Surrogate-model predictions for known or invented materials

ML-r²SCAN run on Pd3Au4Al4 [Immm] finished: shear modulus = 39 GPa
ML-r²SCAN+rVV10 run on orthorhombic Bi3TlO4Cl2 [P212121] finished: shear modulus = 18 GPa
ML-r²SCAN+U run on monoclinic cesium potassium plutonium chloride (Cs2KPuCl6) [P21/c] finished: shear modulus = 7 GPa
ML-r²SCAN run on triclinic intermetallic Ca2NiFeSn4 [P-1] finished: shear modulus = 29 GPa
ML-r²SCAN run on tetragonal intermetallic PdZn4In2 [I4/mmm] finished: shear modulus = 26 GPa
ML-r²SCAN run on monoclinic MgSi2Se5 [C2/c] finished: shear modulus = 13 GPa
ML-r²SCAN run on orthorhombic yttrium palladium arsenide (YPd2As10) [Cmcm] finished: shear modulus = 32 GPa
ML-r²SCAN run on Sr2Cu2AsGa [P-6m2] finished: shear modulus = 32 GPa
ML-r²SCAN+rVV10 run on monoclinic HfTeSe [P21/m] finished: shear modulus = 21 GPa
ML-r²SCAN run on hexagonal vanadium copper tin antimonide (V15Cu6SnSb13) [P-6m2] finished: shear modulus = 53 GPa
ML-r²SCAN run on Y3Pt12Ga [R32] finished: shear modulus = 57 GPa
ML-r²SCAN+U run on orthorhombic barium silver oxide (BaAgO2) [Pnma] finished: shear modulus = 32 GPa